Estimated by a model fitted to DFT

| crystal | system | theory | remark | result |
|---|---|---|---|---|
| monoclinic HfO2 | complex of Ca replacing a Hf atom and interstitial K | ML-estimated HSE06 | shallow levels aren't counted | energy of the +1/-1 transition above the valence band top 1.01 eV |
| theta-Al2O3 | Fe on Al's site next to a vacancy of O | ML-predicted HSE06 | shallow levels aren't counted | ε(0/-1) − E_V 4.09 eV |
| α-quartz SiO2 | Be_Si substitution next to a N_O substitution | surrogate HSE06 | shallow levels aren't counted | (0/-1) level measured from the valence band maximum 3.15 eV |